# ML estimates for possibly hypothetical materials

Crystal, Method, Remark, Work of separation [J/m²]
Ru(0001)/rhombohedral MoB2-type MoB₂(011̄2), ML-r2SCAN+rVV10, this method failed a lab check, 4.29